Surrogate-model predictions

With ML-predicted r2SCAN+rVV10, we obtain for platinum (111) on top of Ta-terminated tantalum diboride (0001) (aluminium diboride type) (remark: this method has passed no lab check, and failed one on pairs that react) a work of separation of 6.02 J/m².
Calculations on titanium aluminide (101) on top of C-terminated Ti3AlC (001) (antiperovskite type) with ML-predicted r2SCAN+rVV10 (remark: this method has passed no lab check, and failed one on pairs that react) yield a work of separation of 3.39 J/m².
With ML-predicted r2SCAN+rVV10, we obtain for P21/m TaSe3(10-2) on P-3m1 Ti2O(01-11) a work of separation of 1.89 J/m².
With ML-predicted r2SCAN+rVV10, we obtain for P63/mcm Mn5Ge3(10-10) on Pm-3m YAg(100) a work of separation of 2.81 J/m².
Calculations on a scandium trialuminide (100) (Pm-3m)/tantalum nitride (11-20) (P-62m) stack with ML-predicted r2SCAN+rVV10 yield a work of separation of 3.33 J/m².
With ML-predicted r2SCAN+rVV10, we obtain for a platinum diselenide (0001) (P-3m1)/terbium monotelluride (100) (Fm-3m) stack a work of separation of 0.85 J/m².
Calculations on Cmcm SrSn(111) on F-43m HoNiSb(110) with ML-predicted r2SCAN+rVV10 (remark: this method failed a lab check: work of separation) yield a work of separation of 1.34 J/m².
Calculations on Fm-3m Co2MnSi(110) on Pnma YF3(010) with ML-predicted r2SCAN+rVV10 (remark: this method failed a lab check: work of separation) yield a work of separation of 0.38 J/m².
Calculations on a Ta2Se (001) (P4/nmm)/HZO (101) (P-1) [baddeleyite (-101)] stack with ML-predicted r2SCAN+rVV10 (remark: this method failed a lab check: work of separation) yield a work of separation of 0.55 J/m².
With ML-predicted r2SCAN+rVV10, we obtain for a Li2CeP2 (10-11) (P-3m1)/SrCuAs (11-20) (P63/mmc) stack a work of separation of 1.3 J/m².
With ML-predicted r2SCAN+rVV10, we obtain for a NdGa2 (0001) (P6/mmm)/Ti3O (0001) (P-31c) stack a work of separation of 3.08 J/m².
With ML-predicted r2SCAN+rVV10, we obtain for a calcium cyanamide (01-12) (R-3m)/tin tungstate (010) (Pnna) stack a work of separation of 0.29 J/m².